Compound & Space group & Method & Result \\
\hline
Mn2FePd8 & C2/m & ML-DFT-r2SCAN & plasma energy in r2SCAN 3.33 eV \\
La$_2$ScPt$_4$Ge$_3$ & P$\bar{4}$m2 & ML-DFT-r2SCAN & plasma frequency 3.32 eV \\
Dy2Cd2Ga7Fe2 & C2/m & ML-DFT-r2SCAN & plasma frequency 2.65 eV \\
Zr2NiGe2 & C2/m & ML-DFT-r2SCAN & plasma frequency 2.72 eV \\
NbCoNiGa & I-4m2 & ML-r²SCAN, from the Fermi surface & mean plasma frequency 2.04 eV \\
Ba$_3$ZnTi$_3$ & Cmcm & ML-DFT-r2SCAN & plasma frequency 1.51 eV \\
AgAu$_7$Ni$_2$ & R$\bar{3}$ & ML-DFT-r2SCAN & plasma frequency 5.23 eV \\
Y$_4$Ni$_3$Ge & Pmm2 & ML-r²SCAN, from the Fermi surface & mean plasma frequency 2.88 eV \\
Ti$_3$Zn$_3$Cd$_2$Ni$_8$ & Pm & ML-DFT-r2SCAN & plasma frequency 3.04 eV \\
Ca2Rh2ZnBi3 & Cm & ML-DFT-r2SCAN & plasma frequency 3.33 eV \\
BaSr$_3$Pd & Cmc2$_1$ & ML-r²SCAN+rVV10 & plasma frequency 1.74 eV \\
Ca$_{12}$Sc$_3$Cu$_4$Ni$_9$ & I4/mmm & ML-DFT-r2SCAN & plasma frequency 2.45 eV \\
Y$_6$Au$_5$In & Immm & ML-DFT-r2SCAN & plasma frequency 3.85 eV \\
YScSi$_4$ & F$\bar{4}$3m & ML-DFT-r2SCAN & plasma frequency 4.09 eV \\
Sc5Bi4Te & R-3m & ML-DFT-r2SCAN & plasma frequency 2.66 eV \\
SrTi$_2$Pt$_2$Mg$_3$ & C2/m & ML-DFT-r2SCAN & plasma frequency 2.49 eV \\
FeOsO$_4$ & Cmmm & ML-DFT-r2SCAN & plasma frequency 1.30 eV \\
Ag2InAl & Pmm2 & ML-DFT-r2SCAN & plasma frequency 7.23 eV \\
Li$_2$DyMg$_{12}$ & Pm$\bar{3}$m & ML-DFT-r2SCAN & plasma frequency 4.53 eV \\
Ta$_3$Sn$_3$Se$_6$S$_2$ & P4/mmm & ML-r²SCAN+rVV10 & plasma frequency 2.86 eV \\
Ir$_{2}$PrB$_{2}$ & Fddd & ML-DFT-r2SCAN & plasma frequency 3.98 eV \\
Tm$_3$Ni$_2$ZnIn$_3$ & P$\bar{6}$2m & ML-DFT-r2SCAN & plasma frequency 3.75 eV \\
HfMnZn2 & Pmm2 & ML-DFT-r2SCAN & plasma frequency 3.38 eV \\
ordered Sr$_{0.5}$Ba$_{0.5}$Pd & P4/mmm & ML-DFT-r2SCAN & plasma frequency 2.53 eV \\
Sr$_3$RuSb$_3$ & P1 & ML-r²SCAN+rVV10 & plasma frequency 1.51 eV \\
Y3Sc2Zn23Mo2 & R-3 & ML-DFT-r2SCAN & plasma frequency 2.58 eV \\
YPt2Ga2 & I4/mmm & ML-DFT-r2SCAN & plasma frequency 5.70 eV \\
Y$_3$Zn$_5$Ga$_2$Cu$_3$Rh & P$\bar{6}$ & ML-DFT-r2SCAN & plasma frequency 4.04 eV \\
Mg$_3$V$_2$Cd$_3$Ag$_2$W & P$\bar{6}$2m & ML-DFT-r2SCAN & plasma frequency 3.28 eV \\
SrMg$_5$In$_2$ & Cmmm & ML-DFT-r2SCAN & plasma frequency 4.79 eV \\
Mn$_4$RhPd$_3$ & Pmmm & ML-DFT-r2SCAN & plasma frequency 3.41 eV \\
Ti$_2$VTcW$_2$ & P3m1 & ML-DFT-r2SCAN & plasma frequency 4.50 eV \\